Surrogate-model predictions

- Fm-3m Co2MnSi(110) on P4/nmm CaHBr(001): ML-predicted r2SCAN+rVV10 (remark: this method failed a lab check: work of separation) work of separation per unit area 0.3 J/m^2
- La(100) (Fm-3m) on ZnS(100) (F-43m): ML-predicted r2SCAN+rVV10 (remark: this method failed a lab check: work of separation) work of separation per unit area 2.87 J/m^2
- Mg2Ge(110) (Fm-3m) on CuInTe2(110) (I-42d): ML-predicted r2SCAN+rVV10 work of separation per unit area 1.39 J/m^2
- V3B2(110) (P4/mbm) on RuAl(110) (Pm-3m): ML-predicted r2SCAN+rVV10 work of separation per unit area 6.36 J/m^2